Provenance: each value below was estimated by a machine-learned model emulating the named method, and none was calculated or measured. Some random noise has been added.

The estimated HSE06 number for the neutral-pair binding energy of the Nb interstitial directly beside the Ag interstitial in bulk 2H-WSe2 is 2.04 eV.
At the estimated HSE06 level, the pair stabilization energy (energy saved by combining two neutral defects into a neutral complex) for a pair of adjacent defects in quartz-type GeO2 comprising a single Cl atom replacing O and Sr at a site normally held by Ge is about 5.8 eV.
As for a defect pair in ZnS (F-43m) with Br at a site normally held by S next to substitutional Nb on the Zn site, the neutral binding energy (referenced to the two isolated neutral defects, positive if pairing is favoured) with estimated HSE06 comes out at 0.40 eV.
For reference, the estimated HSE06 defect binding energy (pair and separate parts all uncharged, positive means bound) for Sb at a site normally held by Zn immediately neighbouring the Ti_i defect in ZnS (F-43m) is 2.5 eV.
Modelling Cl substituting for O immediately neighbouring the In-on-Ge substitution in rutile GeO2 with estimated HSE06, one finds that the defect binding energy (pair and separate parts all uncharged, positive means bound) is 3.6 eV.
